Learned estimates of DFT results for possibly hypothetical materials

formula; symmetry; case; theory; remark; result
Zr2Nb4AgO6; R3m; -; ML-GGA-PBEsol; -; modulus of rigidity 90 GPa
I41/amd Sn(110) on P-4m2 InGaAs2(100) [zincblende (110)], fit 2; -; -; ML-r2SCAN+rVV10; this method failed a lab check; W_sep 0.95 J/m2
Ba3RaLa6Pr2Pd4O20; P-1; (101) surface; ML-r²SCAN; 4f levels left out; ionization energy 3.67 eV
Sn/ZnTe(110); -; -; ML-r²SCAN; -; interfacial energy γ 0.45 J/m2
In3Ca on top of SiO2; -; -; ML-r²SCAN; "a learned potential made the glass; this method failed a lab check"; effective workfunction Φ_eff 3.27 eV
Cu3Si; Fm-3m; neutral Cu vacancy, Cu-rich; ML-r²SCAN; -; energy of formation 0.13 eV
amorphous Si–Al–O–N (38.5 at.% Si, 2.5 at.% Al, 15.9 at.% O and 43.1 at.% N); -; -; ML-r²SCAN; a learned potential made the glass; static dielectric constant ε0 7.6
Sr2SnSeS3; No. 40; S vacancy, growth conditions giving the lowest defect formation energy; ML-r2SCAN+rVV10 with HSE06 band edges; further charges may be stable; formation energy ΔEf with the Fermi level at the center of the bandgap 1.20 eV
LiSr2Al2PTe4; P21; -; ML-r²SCAN; -; r2SCAN electronic dielectric constant 6.12
WBaO4; No. 13; neutral O vacancy, O-rich chemical potentials; ML-r²SCAN; -; energy of formation 5.32 eV
SrMg3Cu4; P3m1; -; ML-r2SCAN+rVV10; -; estimated electronic band gap 0.00 eV
amorphous Ag54In46; -; -; ML-r2SCAN+rVV10; a learned potential made the glass; Young's modulus of elasticity 51.9 GPa
KTh2(PO4)3; No. 167; -; ML-r2SCAN+rVV10; -; modulus of rigidity 34.1 GPa
Ba2AgGaTe4; No. 14; at 300 kelvin; ML-r2SCAN+rVV10; -; lattice thermal conductivity κl in the absence of isotopic disorder 0.43 W/(m K)
NbAl3/Si(100), with As segregated at the interface; -; -; ML-r²SCAN; -; interfacial energy γ 1.23 J/m2
Zr6H17C12N; No. 39; -; ML-HSE; -; estimated electronic band gap 0.80 eV